Calculated results with some random noise added

At the approximate hybrid DFT (HSE06) level, F on O's site next to N on O's site in theta-Al2O3 (space group C2/m) shows a transition level above valence band (+2/+1) of 1.1 eV.